Rough figures, taken from calculations and perturbed at random.

In approximate r2SCAN+rVV10 with HSE06 band edges, the ΔEc (film relative to the substrate) associated with P21/c HfO2(11-1) on F-43m CdTe(100) is about 1.25 eV.
Note that the approximate r2SCAN+rVV10 with HSE06 band edges ΔEc (film relative to the substrate) for orthorhombic AlO2H(100) deposited on monoclinic La2SiO5(010) is about 1.66 eV.
The ΔEc (film relative to the substrate) obtained with approximate r2SCAN+rVV10 with HSE06 band edges for orthorhombic SrH2(001) deposited on monoclinic Nb2O5(001) is 1.79 eV.
System: cubic Li2O(111) deposited on tetragonal SnO2(101); functional: approximate r2SCAN+rVV10 with HSE06 band edges; ΔEc (film relative to the substrate): 5.92 eV.
Approximate r2SCAN+rVV10 with HSE06 band edges | trigonal Se(10-10) deposited on rhombohedral InF3(0001) | ΔEc (film relative to the substrate) | about 1.02 eV
For a system consisting of cubic CdSe(100) deposited on cubic CoO(100), the approximate r2SCAN+rVV10 with HSE06 band edges ΔEc (film relative to the substrate) is -2.62 eV.
In the approximate r2SCAN+rVV10 with HSE06 band edges description of cubic YNiBi(110) deposited on tetragonal CuInTe2(110), the ΔEc (film relative to the substrate) is 0.00 eV.
For the ΔEc (film relative to the substrate) of orthorhombic PbZrO3(001) deposited on rhombohedral BaTiO3(11-20), approximate r2SCAN+rVV10 with HSE06 band edges yields about 1.45 eV.
Estimated ΔEc (film relative to the substrate) for cubic GeTe(100) deposited on orthorhombic In4Se3(010) (approximate r2SCAN+rVV10 with HSE06 band edges): 0.60 eV.
